Machine-learning estimates for real and hypothetical materials (not first-principles results)

When AlTaO3 (R-3) is calculated with ML-r2SCAN+rVV10, the formation energy is -2.91 eV per atom. We ran ML-r2SCANh on Ca8GaGe9IrO30 (P-1) and found that its formation energy is -2.33 eV per atom. When La10Hf3Se7 (C2/m) is calculated with ML-r2SCAN+rVV10, the formation energy is -1.45 eV per atom. We ran ML-r2SCAN+rVV10 on C13H16Mg2O9 (P21) and found that its formation energy is -0.75 eV per atom.